amorphous Si21La8.3Ba8.3Mg2O52N8.5 by an ML model of a learned potential => dens. 4.1 g/cm^3
amorphous Si25.1Al11Y1.9O47.1N14.9 by an ML model of a learned potential => dens. 2.8 g/cm^3
amorphous germanium-silicon-antimony-tellurium-selenium (25 at.% Ge, 18 at.% Si, 12 at.% Sb, 32 at.% Te and 13 at.% Se) by an ML model of a learned potential => dens. 4.7 g/cm^3
amorphous Ge27Al11O45.3N16.8 by an ML model of a learned potential => dens. 3.6 g/cm^3
amorphous Si28.8Mg8.1O58.1N5 by an ML model of a learned potential => dens. 2.4 g/cm^3
amorphous Ga43Sb11S46 by an ML model of a learned potential => dens. 3.9 g/cm^3
amorphous Si27.2Ti3.7Sc3.4Ta3O39.5N23.2 by an ML model of a learned potential => dens. 3.3 g/cm^3
amorphous Al52Mg31Ta17 oxide by an ML model of a learned potential => dens. 4.2 g/cm^3